Output of a DFT surrogate for materials that may not exist:

Compound & Symmetry & Theory & Electron work function [eV] \\
\hline
(0001)-oriented trigonal La$_{5}$Rh$_{3}$Se$_{2}$ surface & P$\bar{3}$m1 & ML-r2SCAN+rVV10 & 4.0 \\
(011)-oriented orthorhombic Cu$_{3}$P surface & Pmmn & ML-DFT-r2SCAN & 4.7 \\
(010)-oriented orthorhombic Ga$_{3}$Ir$_{2}$La surface & Cmcm & ML-DFT-r2SCAN & 3.7 \\
(11$\bar{2}$0)-oriented hexagonal Pd$_{6}$SeSn$_{2}$ surface & P$\bar{6}$2m & ML-DFT-r2SCAN & 4.7 \\